Estimates from a network trained on simulations:

Calculations on KBr(100) on top of LaCuOS(001) with ML-r²SCAN+rVV10 with HSE06 band edges yield a barrier height for holes going from KBr to LaCuOS of -2.79 eV.
With ML-r2SCAN, we obtain for an amorphous SiO2/HfO2 gate stack with 75% Ac–25% V oxide dipole layer (remark: a learned potential made the glass; this method failed a lab check; the HfO2 is largely crystalline) a gate threshold voltage shift of -0.511 V.
Calculations on the (131) surface plane of orthorhombic Ca4BiS2 (Cmcm, #63) with ML-r²SCAN+rVV10 yield a surface energy of 0.72 J/m2.
Calculations on the AlP0.75Sb0.25/GaP0.75Sb0.25 heterojunction grown on GaSb(001) with ML-HSE06 + SOC (remark: this method failed a lab check) yield a barrier height for holes going from AlP0.75Sb0.25 to GaP0.75Sb0.25 of -0.41 eV.
Calculations on the largely disordered WY/amorphous Al2O3 interface, with 2 interfacial O atoms per nm² with ML-r2SCAN (remark: a learned potential made the glass; this method failed a lab check) yield an effective gate work function φm,eff of 3.25 eV.
Calculations on triclinic K2V4O10(SeO3) (P1, #1) with ML-r2SCAN yield an effective mass of a hole (m*h) of 10.8 m_e.
Calculations on C20F20Br4O8 (P-1) with ML-r²SCAN+rVV10 yield an effective mass of electrons of 4.7 m_e.
With ML-r²SCAN+rVV10, we obtain for the (010) surface of ScCuSe2 (P21/c) an ionization potential of 5.31 eV.
With ML-r²SCAN+rVV10, we obtain for P213 PtAl(100) on P4/nmm BiOF(001) (remark: this method failed a lab check) an interface separation energy of 0.81 J/m2.
With ML-r2SCAN, we obtain for rhombohedral UOF4 (R3m, #160) an effective mass of electrons of 44 m_e.
Calculations on crystalline Al3Be on amorphous HfO2 with ML-r2SCAN (remark: a learned potential made the glass) yield a work of separation with slabs frozen at the interface geometry of 2.25 J/m2.
With ML-r²SCAN+rVV10, we obtain for TiAl(101)/Ta2C(01−11) (remark: this method failed a lab check) a work of interfacial separation per unit area of 3.72 J/m2.
Calculations on titanium containing dissolved bromine at 450 kelvin with ML-r2SCAN yield a GB segregation free energy of -0.56 eV.
Calculations on a protactinium vacancy (V_Pa) in orthorhombic PaIrS4 (Cccm, #66) with ML-r²SCAN with HSE06 band edges (remark: further charges may be stable) yield a transition level ε(-/0) measured from the VBM of 0.47 eV.
With ML-r2SCAN, we obtain for the TaN/amorphous ZrO2 interface, with 2 interfacial O atoms per nm² (remark: a learned potential made the glass; this method failed a lab check) an effective gate work function φm,eff of 4.02 eV.
With ML-r²SCAN+D3, we obtain for a-Si0.05Sb0.07Te0.27S0.61 (remark: a learned potential made the glass) a formation energy per atom of -0.05 eV atom⁻¹.
With ML-r²SCAN with HSE06 band edges, we obtain for InGaP2(001) contacted by NbSn2 (remark: this method failed a lab check) an electron injection barrier of 0.93 eV.
With ML-r²SCAN+rVV10, we obtain for a-Al0.65Zn0.35O1.325 (remark: a learned potential made the glass) a volumetric mass density of 3.81 g cm⁻³.
Calculations on a selenium-on-arsenic substitution (Se_As) in monoclinic Ti2RhIrAs2 (Pm, #6) with ML-r²SCAN with HSE06 band edges (remark: further charges may be stable) yield a transition level ε(0/+) measured from the VBM of 1.67 eV.
With ML-HSE06 + SOC, we obtain for the GaAs0.1875Sb0.8125/AlAs0.1875Sb0.8125 heterojunction grown on Ge(110) (remark: this method failed a lab check) a barrier height for electrons going from GaAs0.1875Sb0.8125 to AlAs0.1875Sb0.8125 of -0.16 eV.
Calculations on monoclinic NiGe4As4O18 (C2, #5) with ML-r²SCAN+U yield a rigidity modulus of 28.9 GPa.
Calculations on rhombohedral Sc3HfFe8 (R3m, #160) with ML-r2SCAN yield a rigidity modulus of 78 GPa.
Calculations on a carbon-on-nitrogen substitution (C_N) in monoclinic YWN3 (C2/c, #15) (in the growth that favours it most) with ML-r²SCAN with HSE06 band edges (remark: further charges may be stable) yield a formation energy with the Fermi level at midgap of 2.12 eV.
Calculations on an amorphous SiO2/HfO2 gate stack with 50% Hg–50% Na oxide dipole layer with ML-r2SCAN (remark: a learned potential made the glass; this method failed a lab check; the HfO2 is largely crystalline) yield a gate threshold voltage shift of -1.296 V.
With ML-r²SCAN+rVV10 with HSE06 band edges, we obtain for a sulfur vacancy (V_S) in orthorhombic BaAgScS3 (Pnma, #62) (in the growth that favours it most) (remark: further charges may be stable) a formation energy with the Fermi level at midgap of 1.97 eV.
With ML-r²SCAN+rVV10, we obtain for orthorhombic C10H10N8Ni (Imm2, #44) a rigidity modulus of 7.8 GPa.
Calculations on tantalum containing dissolved oxygen at 550 kelvin with ML-r2SCAN yield a GB segregation free energy of -1.39 eV.
With ML-r²SCAN+rVV10, we obtain for a neutral Te vacancy in BiGaTe3 (R3m) (Te-rich) an energy of formation of 1.29 eV.
With ML-r2SCAN, we obtain for the (10-10) surface plane of hexagonal CrNi2Si (P63/mmc, #194) a WF of 4.85 eV.
With ML-r2SCAN, we obtain for hexagonal Y6Al10Ga4Pt3 (P-6m2, #187) an enthalpy of formation of -0.84 eV atom⁻¹.
With ML-r²SCAN+U, we obtain for monoclinic LiMg14Ni4MoO20 (P21/m, #11) an effective mass of a hole (m*h) of 10.6 m_e.
Calculations on a neutral H vacancy in Ga(OH)3 (R-3) (H-rich) with ML-r2SCAN yield an energy of formation of 2.96 eV.